Machine-learning estimates, not calculations

Formula & System & Theory & Migration barrier [eV] \\
\hline
3C-silicon carbide & In_{i} diffusion, charge state +3 & ML-r2SCAN meta-GGA & 3.28 \\